Approximate values: calculated results with some random noise added.

The short answer is that the approximate r²SCAN segregation energy per defect for the Si-doped W Σ9(114) GB (configuration 2, dopant in place of the host atom with large free volume) is -0.3 eV.
The entry for W on GaSb(001) (remark: this method failed a lab check: a barrier's change between two contacts on one III–V crystal; this method failed a lab check: a barrier's change between two nitrides or other such compounds on Si or Ge) records the approximate r2SCAN with HSE06 band edges hole barrier as 0.48 eV.
[approximate HSE] The migration barrier (in all three dimensions) for migration of the In interstitial in Cu$_{2}$O (dicopper oxide) (Pn$\bar{3}$m, cuprite, 1+ charge state) is about 0.3 eV.
As for Ca on Ga's site next to a vacancy of N in wurtzite GaN (P63mc), the transition level above valence band (+2/+1) with approximate HSE comes out at 1.00 eV.
For a system consisting of Na in an interfacial interstitial site of the Ge-on-Si$_{0.25}$Ge$_{0.75}$(001) heterostructure (1.59×10¹⁴ per cm²) (remark: the alloy is an ordered stand-in), the approximate HSE partition energy (inside Ge less inside Si0.25Ge0.75) is about 0.1 eV.
With the approximate dielectric-dependent hybrid+SOC functional, the hole barrier from the first layer into the second for CaZrO$_{3}$/KTa$_{0.75}$Nb$_{0.25}$O$_{3}$, coherently strained to (001)-oriented SrTiO$_{3}$ works out to -0.07 eV.
Turning to SnSe$_{2}$/MoSe$_{2}$ bilayer (remark: this method failed a lab check: barrier for holes), the approximate r2SCAN+rVV10 with HSE06 band edges hole barrier from the lower sheet into the upper amounts to 1.28 eV.
Evaluating the partition energy (inside Si0.5Ge0.5 less inside Si) for aluminum occupying Ge or Si lattice sites at the interface of Si$_{0.5}$Ge$_{0.5}$ on (110)-oriented silicon (1.19×10¹⁴ per cm²) (remark: the alloy is an ordered stand-in) with approximate HSE gives about -0.3 eV.
The segregation energy from the bulk for substitutional B on Ge site 3 (5 Ti, 1 Ge and 1 Si neighbors) in the amorphous Ti$_{0.50}$(Si,Ge)0.50 contact film on Si$_{0.5}$Ge$_{0.5}$ (sample 13), according to approximate HSE06 (VASP, unrelaxed), is about -0.50 eV.
The approximate r²SCAN number for the activation energy of diffusion of migration of the $\mathrm{W_{Mo}}$–$\mathrm{V_{Mo}}$ pair in Mo (molybdenum) (Im$\bar{3}$m, bcc) is 5.03 eV.
